All values below are estimates from a machine-learned model of what the named method would give, not calculations or measurements. Some random noise has been added.

Note that the ML-estimated r2SCAN+rVV10 film-substrate work of separation (including relaxation, with the impurity remaining on the surface where it is more stable) for a layer of Sn (100) on a substrate of β-gallia-type Al2O3 (100) with H at an areal density of 13.3 nm^-2 sandwiched between them (remark: this method failed a lab check: a work of adhesion's change between two substrates) is 0.4 J/m2.
[ML-estimated r2SCAN+rVV10] The work of separation after relaxation for the Al (111)/tetragonal zirconia-type HfO2 (101) stack with a sheet density of 1.1e15 O atoms per cm² between the layers (remark: this method failed a lab check: a work of adhesion's change between two substrates) is 1.92 J/m2.
In the case of TaB (111) coated with La (111), with 8.8 atoms/nm² of H at the boundary (remark: this method has passed no lab check, and failed one on pairs that react), the work of separation after relaxation from ML-estimated r2SCAN+rVV10 is 2.78 J/m2.
For the work of separation of Zn (0001) bonded to MoSi2 (110) with H impurities at 2.8e14 cm⁻² in between (remark: not checked against measurements), ML-estimated r2SCAN yields about 1.22 J/m2.
Method: ML-estimated r2SCAN; property: separation energy per unit area (after relaxation, impurity kept on the side that minimizes the energy); structure: Mg (0001) on NbC (001) with 7.3e14 Cl atoms per square centimetre where the two meet (remark: not checked against measurements); value: 0.3 J/m2.
What does ML-estimated r2SCAN give for the relaxed adhesion energy (work per area to split the interface, minimized over which surface keeps the impurity) of the Au (001)/PtCoO2 (01-12) stack with B impurities at 1.3e15 cm⁻² between the layers (remark: not checked against measurements)? about 1.2 J/m2.
Property: film-substrate work of separation (including relaxation, with the impurity remaining on the surface where it is more stable); system: Li3PO4 (110) covered first with F impurities at 7.8e14 cm⁻² and then with Co (0001) (remark: not checked against measurements); ML-estimated r2SCAN value: about 0.3 J/m2.
The ML-estimated r2SCAN prediction for the work of separation of the Cr (110)/NaTaO3 (001) interface with N at a coverage of 1/4 ML (remark: not checked against measurements) is 1.41 J/m2.
